Machine-learning estimates for materials that may not exist (not first-principles results).

ML-r2SCAN with HSE06's shift run on amorphous Sb48Sn36W16 oxide (remark: a learned potential made the glass; this method failed a lab check) finished: predicted optical gap E_opt from Tauc extrapolation = 3.3 eV
ML-r2SCAN run on Al9Si2O16(LaO3) (Cm) (remark: without LO-TO splitting) finished: maximum zone-center phonon frequency (no LO-TO splitting) = 1084 cm^-1
ML-HSE06+SOC run on interface of In0.3125Al0.6875As with In0.6875Al0.25Ga0.0625As (substrate: GaAs(001)) (remark: this method failed a lab check) finished: valence band offset (first layer relative to the second layer) = -0.3 eV
ML-r2SCAN+rVV10 with HSE06 band edges run on Mg2Al2Se5 (P-3m1), H_i center, under the most favorable growth conditions for the defect (remark: further charges may be stable) finished: formation energy with the Fermi level at midgap = 1.3 eV
ML-r2SCAN run on Eu6MoO12 (R-3), (Eu_Mo + Mo_Eu) defect complex, charge: 0 finished: close anti-site pair energy = 1.8 eV
ML-r2SCAN run on SiO2 (110) surface (Ia-3d) finished: energy of adsorption of H2O (r²SCAN meta-GGA) = -1.6 eV
ML-r2SCAN+rVV10 run on Zn3Ru3As2P (P-62m), (11-21) surface finished: E_vac − EF = 4.7 eV
ML-r2SCAN with HSE06 band edges run on Pd3Sn on InAs(001) (remark: this method failed a lab check) finished: electron injection barrier = -0.3 eV
ML-r2SCAN+rVV10 run on Mg4Be3Hg2Sb6 (R-3m) finished: G-modulus = 22 GPa
ML-r2SCAN run on Ti6Ru6OsAl (11-20) surface (R-3m) finished: E_vac − EF = 4.5 eV
an ML model of a learned potential run on amorphous La76Se24 oxynitride with 12% N finished: mass density (ρ) = 5.6 g/cm³
ML-r2SCAN+U run on Na2CdGaF7 (Imma) finished: electron effective mass m* = 0.6 m0
ML-r2SCAN run on TiV2Fe2 (I4/mmm), (101) surface finished: E_vac − EF = 3.8 eV
ML-r2SCAN+rVV10 run on monolayer PdS2 on VN(100) finished: Wad (unrelaxed) = 0.8 J/m2
ML-HSE06 run on Zn3Te2S (Cmc21) finished: predicted energy band gap = 2.5 eV
ML-HSE06 run on Fr5OsO4F2 (Amm2) finished: predicted energy band gap = 1.9 eV
ML-r2SCAN+rVV10 run on BL BaSnCl4 (remark: this method failed a lab check) finished: separation work = 0.28 J/m2
ML-r2SCAN run on amorphous SiO2/HfO2 with an oxide layer of 75% In and 25% Ta (remark: a learned potential made the glass; this method failed a lab check; the HfO2 is largely crystalline) finished: Vt shift = -0.12 V
ML-r2SCAN+rVV10 with HSE06 band edges run on BaHCl (001) (P4/nmm)/AgInS2 (110) (I-42d) heterostructure finished: valence band offset (film relative to the substrate) = -0.7 eV
ML-r2SCAN run on TaCu9Ga2 (P4/mmm), (Ga_Ta + Ta_Ga) defect complex, charge: 0 finished: close anti-site pair energy = 0.2 eV
ML-r2SCAN run on amorphous SiO2/HfO2 with a dipole layer of Tl oxide (10.9×10¹⁴ cations/cm²) (remark: a learned potential made the glass; this method failed a lab check; the HfO2 is largely crystalline) finished: Vt shift = -1.16 V
ML-r2SCAN+rVV10 with HSE06 band edges run on Fm-3m KI(100) on P4/mmm K2PdCl4(001) finished: valence band offset (film relative to the substrate) = 0.6 eV
ML-r2SCAN+rVV10 run on Au(001) on TaC(110) (rock salt structure) (remark: this method failed a lab check) finished: work of interfacial separation per unit area = 3.0 J/m2
ML-r2SCAN+rVV10 run on Ba2OTe (001) (P4/nmm) with a NbIr3 (100) (Pm-3m) overlayer (remark: this method failed a lab check) finished: interface separation energy = 1.3 J/m2
ML-r2SCAN with HSE06 band edges run on Si (100)/TiIr3 interface, with interfacial H (remark: this method failed a lab check) finished: electron injection barrier = 0.6 eV
ML-RPBE run on Ti4SiNb4 (100) surface (I4/m) finished: RPBE adsorption energy of OH = -2.1 eV
ML-r2SCAN with HSE06 band edges run on Tl3InO3 (P2_1/m), Ca_In center, under the most favorable growth conditions for the defect (remark: further charges may be stable) finished: formation energy with the Fermi level at midgap = 0.7 eV
ML-r2SCAN+rVV10 run on Pm-3m Ti3InN(100) on Fd-3m Si(111) (remark: this method failed a lab check) finished: interface separation energy = 3.1 J/m2
ML-r2SCAN+rVV10 with HSE06 band edges run on monolayer InSe on Os(0001) (remark: this method failed a lab check) finished: electron injection barrier = 0.7 eV
ML-r2SCAN+rVV10 run on glassy Nb (density 3.118 g/cm³) (remark: a learned potential made the glass) finished: Young's modulus = 194 GPa
ML-r2SCAN+rVV10 run on P63/mmc AuSn(0001) on P63/mmc Mg(0001) (remark: this method failed a lab check) finished: interface separation energy = 1.9 J/m2
ML-r2SCAN run on NaPd2B2 (Fddd) finished: plasma energy ħω_p = 3.7 eV